Within ML-r²SCAN, Fe3Al2Ge in P63/mmc (remark: without LO-TO splitting) is found to have a highest-frequency Γ mode without LO–TO splitting of 377 cm-1.
monoclinic K2Si2S5 in #15 was studied in ML-r2SCAN+rVV10 (remark: without LO-TO splitting), where its highest-frequency Γ mode without LO–TO splitting equals 637 cm-1.
monoclinic ordered FrK0.5Rb0.5VCuF6 in #14 was studied in ML-r2SCAN+U (remark: without LO-TO splitting), where its highest-frequency Γ mode without LO–TO splitting equals 539 cm-1.
Within ML-r²SCAN, monoclinic Bi3ZrNbO9 in #4 (remark: without LO-TO splitting) is found to have a highest-frequency Γ mode without LO–TO splitting of 840 cm-1.
Ca3Al2Ge2 in Immm was studied in ML-r²SCAN (remark: without LO-TO splitting), where its highest-frequency Γ mode without LO–TO splitting equals 390 cm-1.
monoclinic LiMg2V18S20O12 in #5 was studied in ML-r2SCAN+U (remark: without LO-TO splitting), where its highest-frequency Γ mode without LO–TO splitting equals 613 cm-1.
Within ML-r²SCAN, monoclinic Cu2ZnSiSeS3 in #4 (remark: without LO-TO splitting) is found to have a highest-frequency Γ mode without LO–TO splitting of 503 cm-1.
monoclinic TiNbPuO6 in #6 was studied in ML-r²SCAN (remark: without LO-TO splitting), where its highest-frequency Γ mode without LO–TO splitting equals 788 cm-1.
orthorhombic Cr3GeN in #63 was studied in ML-r²SCAN (remark: without LO-TO splitting), where its highest-frequency Γ mode without LO–TO splitting equals 632 cm-1.
YWO4 in C2 was studied in ML-r2SCAN+U (remark: without LO-TO splitting), where its highest-frequency Γ mode without LO–TO splitting equals 827 cm-1.
Within ML-HSE06, monoclinic InOI in #14 (remark: without LO-TO splitting) is found to have a highest-frequency Γ mode without LO–TO splitting of 588 cm-1.
monoclinic V4GeTe4Se5 in #10 was studied in ML-r²SCAN (remark: without LO-TO splitting), where its highest-frequency Γ mode without LO–TO splitting equals 307 cm-1.
Within ML-r2SCAN+rVV10, triclinic Na2Mg(TeO3)2·2H2O in #2 (remark: without LO-TO splitting) is found to have a highest-frequency Γ mode without LO–TO splitting of 3670 cm-1.
trigonal CaMgMn2F12 in #163 was studied in ML-r2SCAN+U (remark: without LO-TO splitting), where its highest-frequency Γ mode without LO–TO splitting equals 693 cm-1.
hexagonal LaYCr2C3 in #191 was studied in ML-r²SCAN (remark: without LO-TO splitting), where its highest-frequency Γ mode without LO–TO splitting equals 749 cm-1.
monoclinic CaCuP2O7 in #14 was studied in ML-r²SCAN (remark: without LO-TO splitting), where its highest-frequency Γ mode without LO–TO splitting equals 1210 cm-1.